Estimates for ideal, clean interfaces

crystal & method & work of separation [J/m²] \\
\hline
ErMg(110) on TiB$_2$(0001) & surrogate r2SCAN+rVV10 & 4.3 \\
Pnma LaYO3(100) on Pmc21 ScAlN2(110) [wurtzite (10-10)] & surrogate r2SCAN+rVV10 & 2.1 \\
Hf$_3$AlN(021) on VN(100) & surrogate r2SCAN+rVV10 & 3.5 \\
TaSb$_2$(20-1) on In(001) & surrogate r2SCAN+rVV10 & 1.2 \\